None of the values below was calculated or measured; each is a machine-learned estimate of what the named method would yield. Some random noise has been added.

The value we adopt for the surrogate hybrid DFT (HSE06) binding energy (positive if they attract) (between neutral defects) of Pt(Si)-Ruᵢ in zinc-blende SiGe (long-range-ordered alloy) is 1.5 eV.
What does surrogate DFT (r2SCAN) give for the best-site segregation energy of P on a host lattice site at the Ge(100) face beneath a layer of NiSi2 (fluorite type) (remark: an idealized interface)? -1.4 eV.
With surrogate hybrid DFT (HSE06), the Eb for neutral defects (> 0 is attractive) for O on Se's site next to Sc on Zn's site in zinc-blende ZnSe (F-43m) is 1.52 eV.
[surrogate hybrid DFT (HSE06)] The E_b (neutral defects, isolated defects minus complex) for a Fe–H defect pair (Fe_{i}–H_{i}) in diamond-cubic Ge is 2.12 eV.
Next is a nearest-neighbor Na_i–Y_Ge pair in α-quartz germanium dioxide, where surrogate hybrid DFT (HSE06) puts the E_bind (positive = bound) for neutral defects at 5.0 eV.
We report the surrogate hybrid DFT (HSE06) binding energy (positive if they attract) (between neutral defects) for Cu on Sn's site next to interstitial Sc in rutile SnO2 (P42/mnm) as 5.6 eV.
